formula	symmetry	case	method	ionization energy [eV]
BaP<sub>2</sub> (010) surface	P2<sub>1</sub>/c	-	ML-r2SCAN+rVV10	2.7
LiAlSnS4	I-4	(100) surface	ML-DFT-r2SCAN	6.6